## P63mc CdSe(0001)B on Pm-3m BaSnO3(100)
ML-r2SCAN+rVV10 results
remark: this method failed a lab check
work of separation: 1.04 J/m²

## TbHg(111) on top of B$_{6}$O(0001)
ML-r2SCAN+rVV10 results
remark: this method failed a lab check
work of separation: 3.19 J/m²

## P4/mmm TiAlN2(001) [rock salt (100)] on C2/c ZnSiO3(100), fit 3
ML-r2SCAN+rVV10 results
remark: this method failed a lab check
work of separation: 2.10 J/m²

## PbS(111) on top of Cu$_{2}$ZnGeSe$_{4}$(001)
ML-r2SCAN+rVV10 results
remark: this method failed a lab check
work of separation: 0.55 J/m²

## Pd$_{2}$Si(10$\bar{1}$0) on top of CdTe(110)
ML-r2SCAN+rVV10 results
remark: this method failed a lab check
work of separation: 1.14 J/m²

## NaYS$_{2}$(0001) on top of LiNbO$_{2}$(0001)
ML-r2SCAN+rVV10 results
remark: this method failed a lab check
work of separation: 1.52 J/m²

## MgO(100) on top of CaHI(001)
ML-r2SCAN+rVV10 results
remark: this method failed a lab check
work of separation: 0.25 J/m²

## R-3c Ni3C(01-12) on Fd-3m Si(100)
ML-r2SCAN+rVV10 results
remark: this method failed a lab check
work of separation: 3.98 J/m²

## SrSn$_{2}$As$_{2}$(0001) on top of MgSe$_{2}$(100), lattice match 2
ML-r2SCAN+rVV10 results
remark: this method failed a lab check
work of separation: 0.36 J/m²

## GaAs(100) on top of MgTe$_{2}$O$_{5}$(001)
ML-r2SCAN+rVV10 results
remark: this method failed a lab check
work of separation: 0.69 J/m²

## Pnma MoGe2(100) on Fm-3m TiC(100)
ML-r2SCAN+rVV10 results
remark: this method failed a lab check
work of separation: 2.27 J/m²

## Pnma SrZnO2(001) on Pnnm NiSb2(101)
ML-r2SCAN+rVV10 results
remark: this method failed a lab check
work of separation: 0.96 J/m²